{"compound": "triclinic Au9 Ba2 Sr1", "space_group": "P-1", "method": "ML-r2SCAN", "resistivity times mean free path [×10⁻¹⁶ Ω m²]": 25.9}
{"compound": "trigonal Ag2 Ni9 Rh4", "space_group": "P-3m1", "method": "ML-r2SCAN", "resistivity times mean free path [×10⁻¹⁶ Ω m²]": 9.0}
{"compound": "rhombohedral Mn1 Sb2 Zr1", "space_group": "R-3m", "method": "ML-r2SCAN+rVV10", "resistivity times mean free path [×10⁻¹⁶ Ω m²]": 19.1}
{"compound": "PtZn2Bi4", "space_group": "Cmmm", "method": "ML-r2SCAN+rVV10", "resistivity times mean free path [×10⁻¹⁶ Ω m²]": 17.2}
{"compound": "tetragonal In4 Rh3 Ru1", "space_group": "P4/mmm", "method": "ML-r2SCAN", "resistivity times mean free path [×10⁻¹⁶ Ω m²]": 18.8}
{"compound": "rhombohedral Pd2 Si3 Y2", "space_group": "R-3m", "method": "ML-r2SCAN", "resistivity times mean free path [×10⁻¹⁶ Ω m²]": 23.8}
{"compound": "tetragonal Co11 Fe3 Ge9 Mg3 Sr2", "space_group": "I41md", "method": "ML-r2SCAN", "resistivity times mean free path [×10⁻¹⁶ Ω m²]": 30.8}
{"compound": "CsPtNpO6", "space_group": "Imma", "method": "ML-r2SCAN", "resistivity times mean free path [×10⁻¹⁶ Ω m²]": 67}
{"compound": "orthorhombic Au2 Ca10 Mg8 Rh1 V10", "space_group": "Fmmm", "method": "ML-r2SCAN", "resistivity times mean free path [×10⁻¹⁶ Ω m²]": 33.4}
{"compound": "Y6NiSi5", "space_group": "Immm", "method": "ML-r2SCAN", "resistivity times mean free path [×10⁻¹⁶ Ω m²]": 38.0}
{"compound": "orthorhombic Ir1 Ni5 Si16 Y1", "space_group": "Cmcm", "method": "ML-r2SCAN", "resistivity times mean free path [×10⁻¹⁶ Ω m²]": 23.8}
{"compound": "tetragonal N1 Pt1 Sc1 Si1", "space_group": "P4/nmm", "method": "ML-r2SCAN", "resistivity times mean free path [×10⁻¹⁶ Ω m²]": 19.3}
{"compound": "tetragonal Al1 Pd5 Sr5 Zn1", "space_group": "P4/mmm", "method": "ML-r2SCAN", "resistivity times mean free path [×10⁻¹⁶ Ω m²]": 27.5}
{"compound": "Ba3NiMg10", "space_group": "Pmmm", "method": "ML-r2SCAN", "resistivity times mean free path [×10⁻¹⁶ Ω m²]": 22.2}
{"compound": "tetragonal Au2 Ga1 S1 Te4", "space_group": "I-42m", "method": "ML-r2SCAN+rVV10", "resistivity times mean free path [×10⁻¹⁶ Ω m²]": 27.6}
{"compound": "ScPd2Cu", "space_group": "Pmmn", "method": "ML-r2SCAN", "resistivity times mean free path [×10⁻¹⁶ Ω m²]": 13.2}